Approximate values: calculated results with some random noise added.

For reference, the approximate DFT (r2SCAN) partition energy E_part (in Al₀.₂₅Ga₀.₇₅As − in GaAs) for interfacial As-site Bi in the Al₀.₂₅Ga₀.₇₅As/GaAs(001) heterostructure (1.56×10¹⁴ cm⁻²) is 0.05 eV.
In this work, the CBM of the second layer relative to the first layer for Si0.3125Ge0.6875/Si0.15625Ge0.84375 on Si0.25Ge0.75(001) at the approximate HSE06+SOC level is 0.13 eV.
With the approximate hybrid DFT (HSE06) functional, the pairing energy (positive = bound) for neutral pair from neutral constituents for the F_O–Nᵢ center in monoclinic hafnium dioxide (remark: F_O–N_i can rearrange into a lower defect; N_i can rearrange into a lower defect) works out to about 3.31 eV.
Within the approximate r2SCAN+rVV10 with HSE06 band edges approximation, the Ec − EF at the interface for lanthanum yttrium oxide (001) (Pnma) covered by dicobalt silicide (001) (Pnma) (remark: this method failed a lab check: a barrier's change between two metals on one substrate) takes the value about 2.95 eV.
The approximate HSE06+SOC data give the ΔΦBn for wide sample 6 of the Si/amorphous Ti₀.₅₀Si₀.₅₀ interface with Al in place of Si at site 5 of layer 1 (surrounded by 1 Ti and 4 Si) as 0.05 eV.
For a Σ5(310) grain boundary in Cu with C in hole 1 and O for its roomy atom, we find the approximate DFT (r2SCAN) average segregation energy per defect to be -0.86 eV.
Using approximate hybrid DFT (HSE06), we find that the energy difference ΔE for Si-site substitution in the first Si atomic layer, measured from the main interface site for C in place of Ge or Si at the interface of Si on Si0.75Ge0.25(001) (1.66×10¹⁴ per cm²) (remark: the alloy is an ordered stand-in) is 0.05 eV.
With approximate DFT (r2SCAN), the formation energy ΔEf per vacancy for Ge migration by the vacancy mechanism in Pt (Fm-3m, fcc, on Pt's site, paired with a vacancy of Pt) is about 0.2 eV.
For the Re_W–V_W center in 2H-tungsten diselenide (remark: the donor level of Re_W is probably too deep), approximate hybrid DFT (HSE06) gives the pairing energy (positive = bound) for Re_W⁰ + V_W²⁻ → (Re_W-V_W)²⁻ as about 0.95 eV.
Turning to the Mg_Si–N_C center in 4H-silicon carbide, the approximate hybrid DFT (HSE06) pairing energy (positive = bound) for neutral pair from neutral constituents amounts to about 3.9 eV.
[approximate hybrid DFT (HSE06)] The pairing energy (positive = bound) for neutral pair from neutral constituents for the Cl_O–V_Zr center in m-zirconium oxide (remark: Cl_O–v_Zr(0) can rearrange into a lower defect; the host may rearrange around Cl_O–v_Zr(0); Cl_O–v_Zr can rearrange into a lower defect; the host may rearrange around v_Zr(0); v_Zr can rearrange into a lower defect) is 5.32 eV.
The approximate hybrid DFT (HSE06) prediction for the migration barrier along [0 1 0] of F migration by the vacancy mechanism in Si2N2O (Cmc21, orthorhombic, on N's site, paired with a vacancy of N, charge +3) (remark: r2SCAN's barrier changed by -0.31 eV from the smaller supercell to the larger, so it may not be converged in the cell's size; The guest and the vacancy have formal charges of one sign, so they may repel, and be kept together only by the definition; At the highest saddle the closed shell isn't the lowest electronic state) is about 4.2 eV.
For Ti3Ir on ZnS(001) (remark: this method failed its lab check), the Ec − EF at the interface expected from approximate r2SCAN with HSE06 band edges is 1.47 eV.
Within approximate r2SCAN+rVV10, the separation work for a film of Hf₃AlN(001) (Cmcm) on PtSn(10-10) (P6₃/mmc) comes to about 2.77 J m-2.
Method: approximate hybrid DFT (HSE06); property: pairing energy (positive = bound) for neutral pair from neutral constituents; structure: the Al_Si–Ge_Si center in quartz (silicon dioxide) (P3₂21, trigonal); value: about 0.44 eV.
For the As_Ge–C_Ge center in diamond-cubic germanium (Fd-3m, cubic), the approximate DFT (r2SCAN) lowest obtained energy ΔE_min at 4.01 Å defect spacing and charge +1, measured from the closest-pair configuration is about -0.37 eV.
The approximate hybrid DFT (HSE06) prediction for the segregation energy from bulk GaAs of Bi in place of As at the interface of In0.25Ga0.75As on GaAs(001) (1.56×10¹⁴ per cm²) is 0.03 eV.
